Estimated by a model fitted to DFT

Within ML-estimated r2SCAN+rVV10, Pm-3m MgAg(111) on P63/mmc Ta3AlC2(0001) is found to have a work of separation of 2.91 J/m².
Fm-3m NiSi2(110) on Fd-3m LuIr2(100) was studied in ML-estimated r2SCAN+rVV10, where its work of separation equals 3.52 J/m².